Rb2Cd5As4 (Cmcm, No. 63) | ML-HSE06 with spin-orbit coupling where it matters, over all directions | electron band mass 0.08 mₑ
Pt(001) on AlPO4(10−12) (berlinite structure) | ML-r2SCAN+rVV10 with HSE06 band edges | φ_Bn 3.7 eV
Eu3Mn2AlO9 (P-3m1) | ML-HSE06 | predicted band gap 0.0 eV
Bi2HfSnS6 (Cmc21, No. 36) | ML-r2SCAN+rVV10 | ΔE_f -0.8 eV per atom
GaSb (P63mc), Sb migration by the vacancy mechanism, charge: 2, path: the easiest | ML-r2SCAN on a learned potential's paths | migration barrier E_m 1.6 eV
Mg8GaSi2 (C2/m, No. 12) | ML-r2SCAN | predicted band gap 0.0 eV
a-SiO2/a-HfO2 interface with Ac–Ca oxide interlayer (cation ratio 75:25) | ML-r2SCAN (remark: a learned potential made the glass; this method failed a lab check; the HfO2 is largely crystalline) | V_t shift -0.69 V
amorphous 68.4PbO–24.5GeO2–5.1HfO2–2P2O5 (mol%) | ML-r2SCAN+rVV10 (remark: a learned potential made the glass) | volumetric mass density 7.4 g/cc